These calculated values have been blurred a little, so none is exact

approximate HSE06 run on monoclinic HfO2 (P21/c), C_O-Nb_Hf pair (remark: C_O–Nb_Hf(+7) may not be converged; C_O–Nb_Hf(+5) may not be converged) finished: (+7/+5) level measured from the valence band maximum = 2.18 eV